Estimates, from a fitted model

The room-temperature ML-estimated ionisation potential of HfLi5As3 comes to 3.5 eV. Tl4Sb2S5 is described by an ML-estimated ionization energy of 5.30 eV.